Estimates, from a fitted model

For each compound: ML-estimated Debye characteristic temperature [K]; ML-estimated incompressibility [GPa]
Ba₂Br₆Sr 167 26.3
AgZn2InSe4 219 53
HfNbY₀.₇Ti₀.₃ 204 86
SeS2 164 10.8
KAlSe₂ 191 21.9
BaMo₂P₂ 341 82
BaLa₂NiS₅ 271 60
Ca₅Sb₃O₁₂F [P6₃/m, No. 176] 441 107
Lu₃Co₂Cu₄Ge₆ 322 120
Co₆Cr₆Mg 477 184
GdLaPt 163 68
Al2GeO5 723 155
PTe₃Ge [P3̄1m, No. 162] 182 31.7
Ba₂Cu₂Ni(MgO)₂ 256 51
Lu2InRh2 223 115
Eu₉Mn₆Si₁₂Ge₂₀ 309 71